Surrogate-model predictions

estimated HSE06 gives Ag on Zr's site next to Cl on O's site in monoclinic ZrO2 a binding energy (positive if they attract) (between neutral defects) of 5.51 eV. surrogate HSE06 predicts that In on the Hf sublattice next to an interstitial O atom in monoclinic HfO2 (remark: shallow levels aren't counted) has a E_C − ε(+2/+1) of 5.35 eV. surrogate HSE06 gives the first-neighbour pair formed by the Zn_Y substitutional defect and the Mo_Y substitutional defect in cubic Y2O3 (remark: shallow levels aren't counted) a transition level above valence band (+1/0) of 2.9 eV. estimated HSE06 predicts that an interstitial H atom and a single H interstitial side by side in rock-salt MgO (remark: shallow levels aren't counted) has a 0/-2 level relative to the VBM of 5.98 eV. ML-HSE06 gives a single Sc atom replacing C next to a single B atom replacing Si in 4H-SiC (P63mc) (remark: shallow levels aren't counted) a E_C − ε(0/-1) of 1.36 eV. surrogate HSE06 predicts that the Zn_Ga substitutional defect adjacent to an interstitial O atom in zinc-blende GaP has a binding energy (positive if they attract) (Fermi level at mid-gap) of 0.03 eV. ML-HSE06 gives the Al_Si-Li_Si pair in sinoite (Si2N2O) a reaction energy gain for Al_Si(0) + Li_Si(+1) → Al_Si–Li_Si(+1) of 1.07 eV. surrogate HSE06 predicts that the 1NN complex of an extra Cu atom between lattice sites with Cu at an interstitial site in α-Al2O3 has a binding energy evaluated at mid-gap of 0.05 eV. ML-HSE06 predicts that Si on O's site next to Zn on Ti's site in anatase TiO2 (I41/amd) has a binding energy of the pair in charge state +5 of 2.26 eV. surrogate HSE06 predicts that a nearest-neighbor pair of S in place of one N atom and a Fe atom occupying an Al site in wurtzite AlN (remark: shallow levels aren't counted) has a thermodynamic +1/0 level above the valence band of 2.45 eV. ML-predicted HSE06 gives migration of interstitial Sn in CaF2 (Fm-3m) (fluorite-type, charge +4) a kinetic barrier to long-range diffusion of 2.59 eV. surrogate HSE06 predicts that an interstitial F atom immediately neighbouring the C_N substitutional defect in h-BN (P63/mmc) (remark: shallow levels aren't counted) has a +1/0 level relative to the VBM of 0.78 eV. estimated HSE06 gives substitutional Ta on the Ga site and Sc on the Ga sublattice side by side in wurtzite GaN (P63mc) a binding energy of the pair in charge state 0 of 0.28 eV. surrogate HSE06 gives the Ba_In-Be_In pair in zinc-blende InP a binding energy (positive if they attract) (Fermi level at the conduction band's bottom) of 0.1 eV. ML-HSE06 gives the Cd_Zn-Zn_Ga complex in crystalline InGaZnO4, with Ga and Zn ordered in rows a pair binding energy at total charge 0 of 0.12 eV. surrogate HSE06 predicts that the Mo_C–V_C complex with charge 0 in diamond has a migration barrier of 9.31 eV. surrogate HSE06 gives an interstitial C atom with Mg substituting for Ga as its nearest neighbour in zinc-blende GaAs (F-43m) a binding energy (positive if they attract) (between neutral defects) of 1.03 eV. ML-HSE06 gives a single Mn interstitial adjacent to the Fe interstitial in diamond cubic Si a fixed-charge binding energy for Fe_i(0) + Mn_i(0) → Fe_i–Mn_i(0) of 0.57 eV. surrogate HSE06 predicts that a Be_Si substitution paired with F at an O site in α-quartz SiO2 has a binding energy (positive if they attract) (Be_Si(-1) + F_O(+1) → Be_Si–F_O(0)) of 2.94 eV. estimated r2SCAN gives Ga migration by the vacancy mechanism in NiSi2 (Fm-3m) (fluorite-type, on Si's site, paired with a vacancy of Si) a migration enthalpy of 1.92 eV. ML-predicted HSE06 predicts that Cd on Zr's site next to a vacancy of O in ZrSiO4 (I41/amd) has a binding energy of the -2 complex of 0.93 eV. ML-predicted HSE06 predicts that Be at an interstitial site with one Mo atom in place of a host Al atom as its nearest neighbour in rhombohedral LaAlO3 has a binding energy (positive if they attract) (Fermi level at mid-gap) of -0.37 eV. ML-predicted HSE06 gives a single Sn atom replacing Si and substitutional Ti on the Hf site side by side in hafnon, HfSiO4 a complex binding energy, Sn_Si(-2) + Ti_Hf(-2) → Sn_Si–Ti_Hf(-4) of -0.79 eV. estimated HSE06 predicts that Si on Zr's site next to Ta on Hf's site in Hf0.5Zr0.5O2 in hafnia's polar orthorhombic form, with Hf and Zr in alternate (001) planes has a binding energy of the neutral pair of 0.17 eV.